Estimates, from a fitted model

For each compound: ML-estimated band gap [eV]; ML-estimated Hill shear modulus [GPa]; ML-estimated ΔH_f [eV/atom]; ML-estimated highest optical mode frequency [cm⁻¹]; ML-estimated Young's modulus [GPa]
Na0.7Rb0.3BiSe2 | 0.72 19.5 -0.72 170 48.6
Cs6Ba4Li12S13 | 3.91 19.1 -1.68 390 46.1
Ta2BaSe0.02S5.98 | 1.48 20.8 -1.42 430 53
LiBa2Fe2P3 | 0.28 34.7 -0.90 400 86
Zn0.33Hg0.67Se | 0.54 18.8 -0.42 220 50
Nd2ZnIr0.85Nb0.15O6 | 0.90 51 -2.61 680 139
MgTe0.05Se0.95 | 4.21 31.2 -1.50 270 77
GaSbTe0.15 | 0.69 30.8 -0.23 230 76